According to ML-HSE06, In₂Hf₃Ca₃Na₆Se₁₄ (space group P2₁, #4) has an estimated bandgap of 1.14 eV.

At the ML model of a dielectric-dependent hybrid + SOC level, the SrTiO3/BiAl0.25Sc0.75O3 heterojunction (substrate: NaTa0.5Sb0.5O3(001)) (remark: this method failed a lab check) shows a valence band discontinuity ΔE_v (positive if higher in SrTiO₃) of -0.81 eV.

At the ML-r²SCAN level, Ca₃GeH₂ (space group P4mm, #99) shows a shear modulus of elasticity of 29.0 GPa.

According to ML-r2SCANh, GaSrLiN₂ (space group P2₁/c, #14) has an estimated bandgap of 3.22 eV.